Neural-network predictions for possibly hypothetical materials (not first-principles results):

AlSb (001) contacted by YPt2
functional: ML-r2SCAN with HSE06 band edges
remark: this method failed a lab check
Schottky barrier Φ_n: 0.8 eV

Ba2La3Sm2BiO11 [P21]
functional: ML-r2SCAN+U
rigidity modulus: 47 GPa